The following values are all machine-learning estimates of the named functional's results, rather than calculations or measurements. Some random noise has been added.

Turning to the defect in silicon made by adding the C interstitial to a vacancy decorated with one C on adjacent substitutional sites, the ML-HSE06 trapping energy (energy released when the neutral cluster binds one more neutral interstitial) amounts to 4.9 eV.
Going by ML-HSE06, the attachment energy (one extra neutral interstitial joining a neutral cluster, positive if bound) for the Hf_i defect attached to the C4V complex in Ge should be 6.63 eV.
If you need the sequential binding energy (energy with which the preformed neutral cluster holds one further neutral interstitial) for Si containing Cu at an interstitial site attached to the Te2V cluster, ML-HSE06 gives 2.80 eV.
For the pairing energy (isolated neutral defects minus neutral pair, positive if bound) of the 1NN complex of one Li atom in place of a host Si atom with the Se_Ge substitutional defect in SiGe, ordered as zinc blende (the real alloy is random), ML-HSE06 yields about 3.0 eV.
Evaluating the incremental interstitial binding energy for the Ta interstitial attached to a single Ga2V defect in Si (Fd-3m) (remark: all defects neutral) with ML-HSE06 gives about 2.5 eV.
Estimated neutral-pair binding energy for the first-neighbour pair formed by the Cr interstitial and interstitial N in Ge (ML-HSE06): 2.4 eV.
System: a single B interstitial added to the vacancy-dopant cluster N4V in Ge (Fd-3m); functional: ML-HSE06; sequential binding energy (energy with which the preformed neutral cluster holds one further neutral interstitial): 3.6 eV.
Here the incremental interstitial binding energy for the complex formed when the Cr interstitial joins the vacancy-dopant cluster AlV in Si (remark: all defects neutral) is given by ML-HSE06 as about 2.3 eV.
